YBiAl₂O₆ (space group P-1, triclinic), at T = 300 K by ML-r2SCAN meta-GGA → kL (no isotope scattering) 4 W m⁻¹ K⁻¹
SrAu₃Sn₃(102) slab (space group Pmmn, orthorhombic) by ML-r2SCAN meta-GGA → E_ads(O) from r2SCAN -0.1 eV
F-43m GaSb(110) on F-43m GaAs(110) by ML-r2SCAN+rVV10 (remark: this method failed a lab check) → work of separation 0.9 J m⁻²
δ-SrSiO₃, Siᵢ center by ML-r2SCAN with HSE06 band edges (remark: further charges may be stable) → (+1/0) charge transition level above the VBM 4.3 eV
ZnAlSbS (space group R3m, rhombohedral) by ML-HSEsol → formation enthalpy -0.6 eV atom⁻¹
a-SiO₂/(Ta,Pb)Ox/a-HfO₂ (Ta:Pb = 75:25 in the interlayer) by ML-r2SCAN meta-GGA (remark: a learned potential made the glass; this method failed a lab check; the HfO2 is largely crystalline) → shift in threshold voltage -0.38 V
VNb/a-Al₂O₃ interface by ML-r2SCAN meta-GGA (remark: a learned potential made the glass) → unrelaxed Wad 3.0 J m⁻²
amorphous Si₀.₅₅P₀.₂₆K₀.₁₉O₁.₈₄₅ by ML-r2SCAN+rVV10 (remark: a learned potential made the glass) → mass density 2.3 g cm⁻³